A fitted model's guesses (not calculations)

Calculations on amorphous Sb43Ge26Te25Se6 with ML-r2SCAN+rVV10 (remark: a learned potential made the glass) yield a formation energy of 0.08 eV/atom.
With ML-r2SCAN+rVV10, we obtain for a-Ag–Se (41 at.% Ag and 59 at.% Se) (remark: a learned potential made the glass) a formation energy of -0.01 eV/atom.
Calculations on a-Ge–As–S (31 at.% Ge, 21 at.% As and 48 at.% S) with ML-r2SCAN+rVV10 (remark: a learned potential made the glass) yield a formation energy of -0.15 eV/atom.
Calculations on a-InZrNbOx (In:Zr:Nb = 77:12:11) with ML-r2SCAN+rVV10 (remark: a learned potential made the glass) yield a formation energy of -2.19 eV/atom.
With ML-r2SCAN+rVV10, we obtain for a-Hf-Al-Si-La-O-N (cation ratio Hf:Al:Si:La = 53:32:9:6, N/(N+O) = 0.23) (remark: a learned potential made the glass) a formation energy of -3.02 eV/atom.
With ML-r2SCAN+rVV10, we obtain for a-SiC (atomic ratio Si:C = 46:54, density 2.292 g/cm³) (remark: a learned potential made the glass) a formation energy of 0.38 eV/atom.
Calculations on a-Nb–As–Se (20 at.% Nb, 37 at.% As and 43 at.% Se) with ML-r2SCAN+rVV10 (remark: a learned potential made the glass) yield a formation energy of -0.33 eV/atom.
With ML-r2SCAN+rVV10, we obtain for amorphous Te12Se88 (remark: a learned potential made the glass) a formation energy of 0.10 eV/atom.